A fitted model's guesses.

GePb2Br6 (space group R-3m) / ML-r2SCAN+rVV10 shifted to the HSE06 gap / refractive index n in the crystallographic c direction at λ = 589 nm: 2.38
Ni₂K₃Br₇ (space group No. 139) / ML-r2SCAN+U shifted to the HSE06 gap / refractive index n in the crystallographic c direction at λ = 589 nm: 1.92
CaCe(BO3)2 (space group R-3) / ML-r2SCAN shifted to the HSE06 gap / refractive index n in the crystallographic c direction at λ = 589 nm: 1.85
Zn₂Gd₂O₅ (space group No. 166) / ML-r2SCAN shifted to the HSE06 gap / refractive index n in the crystallographic c direction at λ = 589 nm: 2.00